We used a machine-learned model to estimate what the named method would give for every value below; these are not calculations or measurements. Some random noise has been added.

Q: What is the ML-estimated DFT-r2SCAN interfacial dopant segregation energy for interstitial Zn at the plane of contact between TiPt$_{3}$ (relaxed from COD 1539263) and Si(110) (remark: an idealized interface)? A: about -2.5 eV.
Note on a film of Mo(110) on SrO-terminated SrTiO$_{3}$(001) with 11.5 atoms/nm² of C at the interface (remark: this method failed a lab check: a work of adhesion's change between two substrates): work of separation (relaxed, with the impurity staying on whichever surface gives the lower energy) with ML-estimated r2SCAN+rVV10 is 0.82 J/m2.
Going by ML-estimated DFT-r2SCAN, the work of separation (relaxed separated slabs minus the joined interface, per unit area, with the impurity on its preferred side) for the W(110)-on-ThO$_{2}$(111) interface carrying 0.20 ML of H (remark: not checked against measurements) should be 1.0 J/m2.
[ML-estimated DFT-HSE06] The binding energy Eb (positive = bound) for neutral defects for substitutional Br on the O site adjacent to substitutional Co on the La site in rhombohedral LaAlO₃ (R3̄c) is 3.2 eV.
Result for Cr in an interstitial position adjacent to W in an interstitial position in B3 AlAs, ML-estimated DFT-HSE06 level, pairing energy (neutral pair from neutral constituents, energy released on pairing): 1.2 eV.
Next is a complex of interstitial oxygen and carbon-site nitrogen in 4H-SiC (#186), where ML-estimated DFT-HSE06 puts the binding energy of the complex (positive if bound) for neutral defects at 2.14 eV.
With ML-estimated DFT-HSE06, the binding energy (positive if they attract) (between neutral defects) for the Au<sub>In</sub>–Ag<sub>i</sub> complex in indium phosphide is 1.4 eV.
For the Co(0001)/baddeleyite-type HfO$_{2}$(111) interface after the addition of F at an areal density of 8.2 nm^-2 (remark: not checked against measurements), the ML-estimated DFT-r2SCAN interfacial work of separation is 1.2 J/m2.
Turning to an extra Ag atom between lattice sites at the plane of contact between Hf$_{3}$Ge$_{2}$ and Si(001) (remark: an idealized interface), the ML-estimated DFT-r2SCAN segregation energy per dopant atom amounts to -1.5 eV.
